Properties predicted by machine learning for materials that may not exist (not calculations):

Crystal & Space group & Method & Pressure derivative of the band gap [meV/GPa] \\
\hline
orthorhombic Li$_{6}$Sr$_{3}$Nb$_{2}$O$_{11}$ & Pmma & ML-DFT (r2SCAN) & 7 \\
monoclinic Li$_{2}$BiScS$_{4}$ & P2/m & ML-DFT (r2SCAN) & -55 \\
Li4Ga3AlGe4 & C2 & ML-DFT (r2SCAN) & 13 \\
monoclinic CuGaCrO$_{4}$ & C2/c & ML-r2SCAN+U & 0 \\